Surrogate-model predictions

Task: estimate the ML-estimated HSE06 result for Ag on Si's site next to interstitial Na in silicon (remark: shallow levels aren't counted).
Answer: (-1/-2) level measured from the valence band maximum 1.14 eV

Task: estimate the estimated HSE06 result for substitutional Cl on the N site directly beside Br on the N sublattice in wurtzite GaN.
Answer: binding energy evaluated at the conduction band's bottom 0.15 eV